Surrogate-model predictions

{"compound": "NbTe2(20-1) (C2/m)/TbMg(111) (Pm-3m) interface", "method": "ML-r2SCAN+rVV10", "work of separation [J/m²]": 2}
{"compound": "MoP(10-10) (P-6m2)/In2Si2O7(110) (C2/m) interface", "method": "ML-r2SCAN+rVV10", "remark": "this method failed a lab check: work of separation", "work of separation [J/m²]": 0.8}
{"compound": "Ccce AuSn4(001) on C2/m NiPS3(001)", "method": "ML-r2SCAN+rVV10", "remark": "this method failed a lab check: work of separation", "work of separation [J/m²]": 0.5}
{"compound": "Pm-3m HoMg(100) on P-31c Ti3O(10-10)", "method": "ML-r2SCAN+rVV10", "work of separation [J/m²]": 2.7}